A fitted model's guesses for materials that may not exist (not calculations)

formula & space group & functional & result \\
\hline
CsKZnH4 & Cmcm & ML-DFT (r2SCAN) & electron density of states mass 1.02 m_e \\
AgZn$_2$Pb & R3m & ML-DFT (r2SCAN) & states at Fermi level 0.308 per eV per atom \\
BaAgTeCl & R$\bar{3}$m & ML-r²SCAN+rVV10 & magnetic moment 0.000 μB/atom \\
CaAl$_2$Ge$_2$S$_8$ & P2$_1$ & ML-DFT (r2SCAN) & electron density of states mass 2.34 m_e \\
Sr3HfV6GaCo10 & I4/mmm & ML-DFT (r2SCAN) & bulk over shear modulus 1.74 \\
Mg$_2$YbTaO$_6$ & R$\bar{3}$ & ML-r²SCAN shifted to the HSE06 gap & refractive index at 589 nm (across c) 1.83 \\
Sm$_2$CdGe$_2$ & P4/mbm & ML-DFT (r2SCAN) & elastic constant (C11) 116 GPa \\
LiCaInBr3F3 & R-3m & ML-r²SCAN+rVV10 shifted to the HSE06 gap & birefringence at 589 nm 0.075 \\